Approximate values from a learned model for known or invented materials

ML-DFT (r2SCAN) predicts that cubic HfRuIrGa (space group F$\bar{4}$3m) has a vibrational free energy (200 K) of 8.2 meV/atom.
ML-DFT (r2SCAN) predicts that orthorhombic CaCdO$_2$ (space group Pna2$_1$) has a vibrational free energy (200 K) of 34.9 meV/atom.